Neural-network predictions for possibly hypothetical materials (not calculations):

ML-r2SCAN run on Al2HfPo5 (space group Cmcm), T = 300 K finished: monoisotopic lattice thermal conductivity = 1.42 W m-1 K-1
ML-r²SCAN+U and HSE06 run on K2NaGaO3 (space group Cmme) finished: ε∞ = 2.75
ML-HSE06 run on amorphous Si46Ta43Ti11 oxynitride with 7% N (remark: a learned potential made the glass) finished: estimated band gap including tail states = 4.04 eV
ML-r²SCAN+rVV10 with HSE06 band edges run on Sr3In2As4 (space group Pnma), La on Sr's site, in the growth that favours it most (remark: further charges may be stable) finished: midgap formation energy = 0.24 eV
ML-r2SCAN run on Gd3AgSeO8 (space group Immm), (103) surface plane finished: r²SCAN ΔE_ads(H) = -1.21 eV
ML-r²SCAN+rVV10 run on non-crystalline Sn0.91Ga0.09Ox (remark: a learned potential made the glass) finished: energy of formation from the elements = -1.74 eV per atom
ML-r²SCAN with HSE06's shift run on non-crystalline Zn0.34Ga0.35Ta0.31O1.64 (remark: a learned potential made the glass; this method failed a lab check) finished: estimated Tauc gap energy ET = 4.44 eV
ML-r²SCAN with HSE06 band edges run on Ag3Sn/AlN(000-1) (remark: this method failed a lab check) finished: electron Schottky barrier = 3.72 eV
ML-r²SCAN+rVV10 run on Cs8AuTl5In6 (space group R-3c) finished: shear modulus G = 6.8 GPa
ML-r²SCAN+rVV10 and HSE06 run on KNa7(C2O4)4 (space group P1) finished: static relative permittivity = 5.36
ML-r2SCAN run on amorphous Sc73Ni27 oxide (remark: a learned potential made the glass) finished: dielectric constant κ (static) = 18.9
ML-HSE06+SOC run on In0.8125Ga0.1875As0.8125Sb0.1875/Cd0.5625Mg0.4375S0.5625Se0.4375 heterostructure grown on InP(001) (remark: this method failed a lab check) finished: valence band offset (In0.8125Ga0.1875As0.8125Sb0.1875 relative to Cd0.5625Mg0.4375S0.5625Se0.4375) = 1.79 eV